A fitted model's guesses for possibly hypothetical materials (not simulated directly).

At the ML-DFT-r2SCAN level, a neutral O vacancy in SrTi15O31 (space group P1) (O-rich) shows an E_form of 4.23 eV.
According to ML-DFT-r2SCAN, a neutral Na-site vacancy in Mo2NaK3O8 (space group P-3m1, #164) (Na-rich) has an E_form of 5.90 eV.